Machine-learning estimates, not calculations

{"compound": "TiGa₃(001) grown on BaSb₂O₆(101̄2)", "method": "ML-estimated r²SCAN+rVV10", "remark": "this method failed a lab check: work of separation", "work of separation [J/m²]": 2.18}
{"compound": "TiTc(111) grown on DyCl₃(010)", "method": "ML-estimated r²SCAN+rVV10", "remark": "this method failed a lab check: work of separation", "work of separation [J/m²]": 1.17}
{"compound": "YZn(100) grown on Mo₃Si(110)", "method": "ML-estimated r²SCAN+rVV10", "work of separation [J/m²]": 3.93}
{"compound": "Cu(100) grown on Nb₃Si(100)", "method": "ML-estimated r²SCAN+rVV10", "work of separation [J/m²]": 3.47}